Estimates, from a fitted model

Columns: ML-estimated highest optical phonon frequency [meV]; ML-estimated melting temperature [kelvins]; ML-estimated characteristic Debye temperature [K]; ML-estimated thermal conductivity [W/(m K)]
Mn3Se2 | 32 1389 260 3.30
VCoMoO7 | 120 1237 357 2.25
TaFe1.1115Zn0.0585Te3 [P21/m] | 31 1240 177 1.70
Rb5Pt2ICl12 | 41 721 144 0.53
NbMoC2 | 85 2780 720 35.0
CuNdC2 | 150 1733 423 14.0
NaAuB2 | 140 1333 329 12.7
TlGa2SbCl10 | 50 458 147 0.496
Er7Te2Ir2 | 22 1754 188 1.93
RbZnP [F-43m, cubic] | 38 1192 282 4.11
KCs2InF6 | 60 1304 238 1.27
Gd2ZnGeO6 | 87 1877 431 3.03
BaLu2SrO5 | 80 2306 353 1.57
Li3CBr3NCl | 190 577 183 0.91
Sn0.1Pb0.9S | 14 1202 199 1.09
Cs3CdI5 | 16 781 94.0 0.404
SbH8C2ClO6 | 390 413 258 1.05
Rb2RhC2 | 240 1119 201 2.59
H4ScNbO6 [C2/c] | 310 1048 495 1.75
RbO8 | 170 383 207 1.09
Bi0.8As0.2 | 16 583 133 5.1
Al3W(BrO2)3 | 130 1217 302 3.05
K2BaSe3 | 27 1124 181 0.92
Sr3Fe2SiS9 | 69 1316 275 1.47
Zr0.98Sn0.02SiO4 | 120 2161 715 11.6
Te(CoO2)2 | 90 1329 372 2.22
Sr2GdGe2 [I4/mmm, tetragonal] | 24 1671 246 1.78
Lu6Ni3As2S15 | 50 1451 264 1.23
LiTb2Si2 | 48 1788 372 6.0
LaN0.846O0.094 | 45 2170 333 3.34
K2IrI6 | 24 752 106 0.68
InAsSe3 | 32 821 184 0.86